{"formula": "Ce(001) on Nb2C(0001) (anti-CdI2 structure)", "xc": "ML-r2SCAN+rVV10", "remark": "this method failed a lab check", "interfacial work of separation [J/m^2]": 3.30}
{"formula": "YTaO₄(010)–Ag(111) interface", "xc": "ML-r2SCAN+rVV10", "remark": "this method failed a lab check", "interfacial work of separation [J/m^2]": 0.52}